Properties predicted by machine learning.

Compound & Space group & Functional & Result \\
\hline
Mg2HgSeTe2 & Cmc21, no. 36 & ML-r2SCAN+rVV10 & mean κ_lat at 300 K with no phonon–isotope scattering (r2SCAN phonon BTE) 1.05 W/mK \\
SbTeMo4Rh6S4 & C2, no. 5 & ML-r2SCAN+rVV10 & formation energy per atom -0.44 eV per atom \\